Throughout this document, values are a machine-learned model's estimates of what the named functional would produce, not calculations or measurements. Some random noise has been added.

The surrogate r2SCAN relaxed separation work for Sc (0001) in contact with B-terminated ZrB2 (0001) across an interface containing Zr at a dose of 1.6e14 cm^-2 (remark: not checked against measurements) is 6.1 J m⁻².
Next is Pb (111) on MgO (110) with 2.7 atoms of C per square nanometre trapped beneath the film (remark: this method failed a lab check: a work of adhesion's change between two substrates), where surrogate r2SCAN+rVV10 puts the separation energy per unit area (after relaxation, impurity kept on the side that minimizes the energy) at about 0.9 J m⁻².
Going by surrogate r2SCAN+rVV10, the work of separation for the Ga (010)/Ta-terminated tungsten carbide-type TaN (10-11) junction incorporating 5.2 atoms of S per square nanometre (remark: this method has passed no lab check, and failed one on pairs that react) should be 1.4 J m⁻².
Modelling the Ga (010)/BeO (11-20) interface with N at 2.0 atoms per nm² (remark: not checked against measurements) with surrogate r2SCAN, one finds that the work of separation after relaxation is about 0.62 J m⁻².
Our surrogate r2SCAN estimate of the relaxed adhesion energy (work per area to split the interface, minimized over which surface keeps the impurity) for the In (101)-on-ZnO (11-20) interface carrying an amount of Cl equivalent to 1/3 ML (remark: not checked against measurements) is 0.8 J m⁻².
We report the surrogate r2SCAN relaxed work of separation for a film of Ir (111) on Pd2Si (0001) with C at an areal density of 6.5 nm^-2 at the interface (remark: not checked against measurements) as about 2.13 J m⁻².
Our surrogate r2SCAN+rVV10 estimate of the relaxed interfacial work of separation for an interface holding 0.55 ML of N between Pt (001) and O-terminated PdCoO2 (0001) (remark: this method has passed no lab check, and failed one on pairs that react) is 0.3 J m⁻².
The surrogate r2SCAN+rVV10 film-substrate work of separation (including relaxation, with the impurity remaining on the surface where it is more stable) for VC (110) coated with Ba (110), with 8.3e14 atoms/cm² of F at the boundary (remark: this method has passed no lab check, and failed one on pairs that react) is 2.1 J m⁻².
The surrogate r2SCAN result for the work of separation of Sn (100) bonded to ZrN (001) with Cl impurities at 1.9e14 cm⁻² in between (remark: not checked against measurements) is 0.5 J m⁻².
The table lists the surrogate r2SCAN+rVV10 work of separation for the interface between Cu (111) and baddeleyite-type HfO2 (111) containing 8.2 atoms/nm² of S (remark: this method failed a lab check: a work of adhesion's change between two substrates) as 0.6 J m⁻².
The surrogate r2SCAN+rVV10 number for the work of separation (relaxed, with the impurity staying on whichever surface gives the lower energy) of Pt3Sn (111) on S-terminated Ti2SC (0001) with an amount of N equivalent to 0.44 ML between them (remark: this method has passed no lab check, and failed one on pairs that react) is 0.7 J m⁻².
